# Properties predicted by machine learning for known or invented materials (not first-principles results)

amorphous 73Na2O·27Al2O3
functional: ML-r2SCAN+rVV10
remark: a learned potential made the glass
mass density: 2.75 g/cm3

a-Zr41Se59
functional: ML-r2SCAN+rVV10
remark: a learned potential made the glass
mass density: 5.59 g/cm3

amorphous 30.5La2O3·47.3TiO2·22.1Y2O3
functional: ML-r2SCAN+rVV10
remark: a learned potential made the glass
mass density: 5.34 g/cm3

amorphous 28.2Ta2O5·52.6TiO2·19.2SiO2
functional: ML-r2SCAN+rVV10
remark: a learned potential made the glass
mass density: 5.50 g/cm3

amorphous 60.5GeO2·23.5Ta2O5·16SiO2
functional: ML-r2SCAN+rVV10
remark: a learned potential made the glass
mass density: 5.08 g/cm3

amorphous 34.5La2O3·25.2Al2O3·31.9HfO2·8.4Sc2O3
functional: ML-r2SCAN+rVV10
remark: a learned potential made the glass
mass density: 5.93 g/cm3

amorphous La68Hf32 oxynitride with 50% N
functional: ML-r2SCAN+rVV10
remark: a learned potential made the glass
mass density: 7.17 g/cm3

amorphous Hf43Ti25Al22Co10 oxynitride with 50% N
functional: ML-r2SCAN+rVV10
remark: a learned potential made the glass
mass density: 7.05 g/cm3

amorphous 57.6HfO2·29.4SnO2·13Nb2O5
functional: ML-r2SCAN+rVV10
remark: a learned potential made the glass
mass density: 7.48 g/cm3

amorphous 32.5In2O3·49ZnO·18.5WO3
functional: ML-r2SCAN+rVV10
remark: a learned potential made the glass
mass density: 6.65 g/cm3

a-Si0.67P0.17Y0.16O0.92N0.723
functional: ML-r2SCAN+rVV10
remark: a learned potential made the glass
mass density: 3.20 g/cm3

a-Al0.56Y0.34Ta0.1O0.655N0.63
functional: ML-r2SCAN+rVV10
remark: a learned potential made the glass
mass density: 4.70 g/cm3

a-TaO1.787N0.475
functional: ML-r2SCAN+rVV10
remark: a learned potential made the glass
mass density: 8.20 g/cm3

amorphous Sn37Si28Zn25Ga10 oxide
functional: ML-r2SCAN+rVV10
remark: a learned potential made the glass
mass density: 4.98 g/cm3

amorphous 86.9Ta2O5·13.1HfO2
functional: ML-r2SCAN+rVV10
remark: a learned potential made the glass
mass density: 7.61 g/cm3

amorphous 38.8B2O3·20.7K2O·27.6SiO2·12.9Al2O3
functional: ML-r2SCAN+rVV10
remark: a learned potential made the glass
mass density: 2.12 g/cm3

a-Zr61Mo18B9N12
functional: ML-r2SCAN meta-GGA
remark: a learned potential made the glass
mass density: 6.93 g/cm3

amorphous 34.6Ga2O3·22.8Al2O3·42.5BaO
functional: ML-r2SCAN+rVV10
remark: a learned potential made the glass
mass density: 4.55 g/cm3

a-Ag37Te20S43
functional: ML-r2SCAN+rVV10
remark: a learned potential made the glass
mass density: 5.85 g/cm3

a-Si0.79B0.21O0.651N0.829
functional: ML-r2SCAN+rVV10
remark: a learned potential made the glass
mass density: 2.61 g/cm3

amorphous 46.5HfO2·18.2Ta2O5·27.7GeO2·7.5Bi2O3
functional: ML-r2SCAN+rVV10
remark: a learned potential made the glass
mass density: 7.61 g/cm3

Ti42Al35Zr23 metallic glass
functional: ML-r2SCAN meta-GGA
remark: a learned potential made the glass
mass density: 4.63 g/cm3

Mo60Zr40 metallic glass
functional: ML-r2SCAN meta-GGA
remark: a learned potential made the glass
mass density: 8.33 g/cm3

amorphous Ge44Sn18Se21Te17
functional: ML-r2SCAN+rVV10
remark: a learned potential made the glass
mass density: 5.46 g/cm3